Estimates, from a fitted model

For each compound: ML-estimated Young modulus [gigapascals]; ML-estimated average volume per atom [Å³]
CaCd3Ir4O12: 156 11.65
Pr4Nb3Ga2Ru3O21: 169 12.34
Ta0.07Fe0.93: 216 12.26
InFe3N: 243 11.72
Ag0.99Au0.01: 84 17.05
W0.99V0.01C: 652 10.36
Zr0.1Ta0.9C: 514 11.15
Mn0.95Rh0.05N0.97: 243 9.57
Ti3Al1.1C1.656O0.144 (P63/mmc): 287 13.05
Nd0.96Sc0.04: 41.3 33.7
Ba2SrIn2Sb4 (C2/m): 47.0 34.4
Hf0.2Nb0.8C: 480 11.28
BaTiSiO5: 157 13.19
BaAlPbO4(OH): 109 13.04
GeLuFe4: 171 14.20
CaCu3Ti4S12: 93 18.19
Ru0.58Au0.42: 231 15.08
Ta0.54Fe0.3Al0.152Ga0.008: 251 15.21
ZrCoP: 291 13.98
AuN12: 14.0 15.22
TiV2: 82 15.28
Li0.91Al0.09: 15.4 19.66
ScBi0.9Al0.1O3: 134 13.39
Mg3GaN (Pm-3m): 135 15.42